{"compound": "Nb2Mo2C3", "space_group": "I4/mmm", "method": "ML-r2SCAN", "real part of the relative permittivity at 633 nm": -2.7}
{"compound": "Si2Pd2C3NO12", "space_group": "Cc", "method": "ML-HSE06", "α_el [Å³ per formula unit]": 26.6}
{"compound": "Ta21Nb3Te28Cl4", "space_group": "Ama2", "method": "ML-r2SCAN", "average sound velocity [km/s]": 2.08}
{"compound": "La5Mg6Ti12In3Pd6", "space_group": "P-62m", "method": "ML-r2SCAN", "optical reflectivity R at 633 nm [%]": 58.5}